A fitted model's guesses for known or invented materials.

Calculations on amorphous 39.3La₂O₃–39.3Nb₂O₅–21.4ZrO₂ (mol%) with ML-DFT-r2SCAN (remark: a learned potential made the glass) yield an ε(0) of 22.9.